Predictions of a model fitted to DFT

ML-r2SCAN+rVV10 run on Sc2Hf3S5 (Fmmm) finished: estimated band gap = 0.00 eV
ML-DFT-PBEsol run on rhodium cobalt silicide Rh4CoSi5 (P-3) finished: shear modulus = 89 GPa
ML-r2SCAN, quasi-harmonic to first order run on Cs8V4TeO16 (C2/m) finished: mean linear thermal expansion at 300 K by r2SCAN = 19.5 10⁻⁶/K
ML-DFT (r2SCAN) run on Ba3RaMg2Te2O12(11-26) surface (R3m) finished: surface energy = 1.23 J/m2
ML-DFT (r2SCAN) run on crystalline Ta3ZrN4/a-ZrO2 gate stack, with 2 O/nm² at the interface (remark: a learned potential made the glass; this method failed a lab check) finished: effective work function = 3.98 eV
ML-DFT (r2SCAN) run on palladium indium hydride Pd3InH (Pm-3m) finished: shear modulus = 57 GPa
ML-r2SCAN+rVV10 with HSE06 band edges run on ordered AgGa0.5Al0.5Te2 (I-4), bromine-for-tellurium substitution, under the most favorable growth conditions for the defect (remark: further charges may be stable) finished: formation energy with Fermi level in mid gap = 1.28 eV
ML-r2SCAN+rVV10 with HSE06 band edges run on 1L-SnO contacted by VN(100) (remark: this method failed a lab check) finished: electron barrier = 1.45 eV
ML-r2SCAN+rVV10 run on cubic Rb2Se(111)/cuprite Cu2O(111) junction (remark: this method failed a lab check) finished: work of separation = 0.75 J/m²
ML-hybrid DFT (HSE06) run on barium oxide BaO (P63/mmc), carbon-for-oxygen substitution (remark: further charges may be stable) finished: transition level above valence band (+1/0) = 2.04 eV
an ML model of a dielectric-dependent hybrid with spin–orbit coupling run on PbSnO3/BiInO3 heterojunction grown on BaSn0.5Ti0.5O3(001) (remark: this method failed a lab check) finished: electron barrier from the first layer into the second = 0.75 eV
ML-r2SCAN with HSE06 band edges run on lanthanum zirconium oxide La4Zr3O12 (P1), niobium-for-zirconium substitution (remark: further charges may be stable) finished: transition level above valence band (0/-1) = 4.55 eV